Surrogate-model predictions

ML-predicted HSE06 predicts that substitutional Mo on the Cd site immediately neighbouring a single F atom replacing Te in sphalerite-type CdTe has a pair binding energy (F_Te(-1) + Mo_Cd(0) → F_Te–Mo_Cd(-1)) of 0.49 eV. ML-HSE06 predicts that the 1NN complex of As occupying one Hf site with an extra H atom between lattice sites in monoclinic HfO2 has a binding energy (Fermi level at the host's own trapped hole's level) of 0.2 eV. estimated HSE06 gives a complex of interstitial Be and interstitial H in alpha-Al2O3 a binding energy when E_F lies at mid-gap of -0.09 eV. estimated HSE06 predicts that substitutional Lu on the Ga sublattice next to substitutional Sn on the Ga sublattice in wurtzite GaN has a complex binding energy with E_F at mid-gap of -0.03 eV. ML-estimated HSE06 predicts that a vacancy on the Ga site beside W substituting for Ga in monoclinic Ga2O3 has a binding energy (positive if they attract) (W_Ga(+2) + v_Ga(-3) → W_Ga–v_Ga(-1)) of 2.77 eV. ML-estimated HSE06 gives the complex formed by a substitutional Sb impurity at the C site and a substitutional vanadium impurity at the Si site in 4H-carborundum (space group P63mc, hexagonal) an E_bind (Sb_C^{1+} + vanadium_Si^{1-} ⇌ (Sb_C-vanadium_Si)^{0}, energy cost of separating the pair) of 1.27 eV. estimated HSE06 gives the Ga-on-P substitution adjacent to B on the In sublattice in ZB InP a reaction energy gain for B_In(0) + Ga_P(+2) → B_In–Ga_P(+2) of 0.94 eV. ML-estimated HSE06 predicts that a single H interstitial paired with one Cu atom in an interstitial position at nearest-neighbour distance in α-quartz SiO2 (space group P3221) has a pair binding energy at total charge +3 of -1.79 eV. ML-estimated HSE06 gives a nearest-neighbor pair of La on the Al site and C at an Al site in wurtzite AlN (space group P63mc) a binding energy (positive if they attract) (Fermi level at the conduction band's bottom) of 1.32 eV. ML-HSE06 gives a nearest-neighbor pair of a missing O atom and an Y_In substitution in cubic In2O3 a complex binding energy for total charge +2 of -0.14 eV. ML-predicted HSE06 predicts that Ba substituting for Ge paired with a H_i interstitial in quartz-type GeO2 has a binding energy (Fermi level at the host's own trapped hole's level) of 0.12 eV. estimated HSE06 predicts that the Te_O-Li_i pair in baddeleyite (ZrO2) has a binding energy (positive if they attract) (between neutral defects) of 0.45 eV. ML-predicted HSE06 predicts that the C_i-K_i complex in zinc-blende GaAs has a neutral-state association energy of 1.02 eV. ML-predicted HSE06 gives the nearest-neighbour configuration of one Ge atom in place of a host C atom and one N atom in an interstitial position in C (space group Fd-3m) a fixed-charge binding energy (q = -1) of 0.27 eV. ML-DFT-HSE06 predicts that the complex formed by a substitutional vanadium impurity and a Ni interstitial in Si (elemental silicon) has a binding energy Eb (EF = Ev + Eg/2, positive = bound) of 0.3 eV. ML-predicted HSE06 gives a B atom occupying a N site next to a Ga atom occupying a B site in h-BN a binding energy for B_N(-2) + Ga_B(0) → B_N–Ga_B(-2) of 0.96 eV. ML-HSE06 gives the nearest-neighbour pair of Zn on the Si sublattice and the Fe interstitial in hafnon, HfSiO4 a binding energy (positive if they attract) (Zn_Si(0) + Fe_i(+3) → Zn_Si–Fe_i(+3)) of 2.07 eV. ML-predicted HSE06 predicts that Ag on Zn's site next to Te on O's site in wurtzite ZnO (space group P63mc) has a binding energy of the complex formed via Ag_Zn(0) + Te_O(+1) → Ag_Zn–Te_O(+1) of 1.26 eV. ML-predicted HSE06 gives the O interstitial adjacent to La occupying one Hf site in HfZrO4 (space group Pc) (an ordered alloy) a binding energy evaluated at the conduction band's bottom of 0.35 eV. surrogate HSE06 gives the F_O-Te_O pair in rutile SnO2 (space group P42/mnm) an energy released by the reaction F_O(+1) + Te_O(+6) → F_O–Te_O(+7) of -1.19 eV. surrogate HSE06 gives the Ga vacancy in the first coordination shell of Sb occupying one Ga site in InGaZnO4 (space group P2/m) (an ordered alloy) an energy lowering upon pairing, Sb_Ga(+2) + v_Ga(-2) → Sb_Ga–v_Ga(0) of 1.96 eV. ML-predicted HSE06 gives a single S atom replacing P in the first coordination shell of one Nb atom in place of a host Ga atom in zinc-blende GaP (space group F-43m) a binding energy with pair and constituents neutral of 0.99 eV. estimated HSE06 predicts that the W_Al-Zn_Al pair in rhombohedral LaAlO3 (space group R-3c) has a complex binding energy, W_Al(+2) + Zn_Al(-1) → W_Al–Zn_Al(+1) of 0.42 eV.